Surrogate-model predictions

m-HfO2, vanadium interstitial next to substitutional Na on the Hf site
functional: ML-predicted hybrid DFT (HSE06)
remark: shallow levels aren't counted
(3+/2+) triple donor level above the valence band: 0.03 eV

β-SiC, Si vacancy next to substitutional Au on the C site
functional: estimated hybrid DFT (HSE06)
E_bind (positive if bound) for p-type limit, EF = Ev: 4.29 eV